{"compound": "Na3Ca2CdGa3F18", "space_group": "P-31c, no. 163", "method": "ML-r2SCAN", "electron density of states mass [m_e]": 0.61}
{"compound": "amorphous Fe59P24Si17", "method": "ML-r2SCAN", "remark": "a learned potential made the glass", "mean coordination": 10.9}